crystal & space group & system & theory & remark & E(0/−1) - E$_{VBM}$ [eV] \\
\hline
Al$_2$Sb$_6$Sr$_5$ & Pnma & substitutional S impurity at the Sb site & ML-r2SCAN+rVV10 with HSE06 band edges & further charges may be stable & 0.7 \\
AuBaGdSe$_3$ & Cmcm & Gd on the Ba site & ML-r2SCAN with HSE06 band edges & further charges may be stable & 1.8 \\
Cr$_2$NpRb$_2$S$_6$ & C2/m & substitutional N impurity at the S site & ML-r2SCAN with HSE06 band edges & further charges may be stable & 1.1 \\
Ag$_6$BeGeMg$_2$O$_{12}$Si$_2$ & C2/m & O on the Ge site & ML-r2SCAN with HSE06 band edges & further charges may be stable & 1.4 \\
B$_2$Ba$_2$CaO$_6$ & C2/m & substitutional K impurity at the Ba site & ML-r2SCAN with HSE06 band edges & further charges may be stable & 1.2 \\
Ba2YAlO5 & Cmm2 & Mg on Al's site & ML-r2SCAN with HSE06 band edges & further charges may be stable & 1.0 \\
CuGeAsS & R3m & N on S's site & ML-r2SCAN with HSE06 band edges & further charges may be stable & 0.0 \\
GaInSe$_3$ & Cc & vacancy on the In sublattice & ML-HSE & further charges may be stable & 0.6 \\
As$_4$CdMgSn$_2$ & I$\bar{4}$ & Cd on the Sn site & ML-r2SCAN+rVV10 with HSE06 band edges & further charges may be stable & 0.0 \\
B$_{12}$C$_2$Ca & Imma & native C interstitial & ML-r2SCAN with HSE06 band edges & further charges may be stable & 2.0 \\
hafnium pyroarsenate & C2/c & substitutional In impurity at the Hf site & ML-r2SCAN with HSE06 band edges & further charges may be stable & 1.4 \\
Sm2O2(CO3) & Pbcn & Mg on Sm's site & ML-HSE & further charges may be stable; 4f levels left out & 0.8 \\
boron arsenide & F$\bar{4}$3m & substitutional Be impurity at the B site & ML-r2SCAN with HSE06 band edges & further charges may be stable & 0.1 \\
SrHfO3 & Pnma & Ag on Sr's site & ML-r2SCAN with HSE06 band edges & further charges may be stable & 1.7 \\
Ba$_2$O$_{28}$S$_8$Si & P2$_1$/c & vacancy on the O sublattice & ML-HSE & further charges may be stable & 5.0 \\
SrBi2O6 & P-31m & Ga on Bi's site & ML-r2SCAN with HSE06 band edges & further charges may be stable & 1.8 \\
kesterite BeCu$_2$Se$_4$Sn & - & substitutional Sc impurity at the Be site & ML-r2SCAN with HSE06 band edges & further charges may be stable & 1.2 \\
tellurium dioxide & Pbca & substitutional F impurity at the Te site & ML-r2SCAN+rVV10 with HSE06 band edges & further charges may be stable & 1.1 \\
hafnium oxide & Pnma & substitutional Nb impurity at the Hf site & ML-r2SCAN with HSE06 band edges & further charges may be stable & 4.1 \\
zinc-blende ZnO & - & substitutional N impurity at the O site & ML-HSE & further charges may be stable & 1.5 \\
CaGa$_3$LaS$_7$ & P2$_1$ & substitutional N impurity at the S site & ML-DD-RSH-CAM & further charges may be stable & 0.8 \\
AuBiHfTe$_4$ & Cm & vacancy on the Bi sublattice & ML-HSE & further charges may be stable & 0.0 \\
BaIn$_2$Se$_4$ & Fddd & substitutional Cl impurity at the Se site & ML-HSE & further charges may be stable & 2.3 \\
CdLi$_4$S$_7$Si$_2$ & Cc & substitutional Al impurity at the Si site & ML-r2SCAN with HSE06 band edges & further charges may be stable & 1.0 \\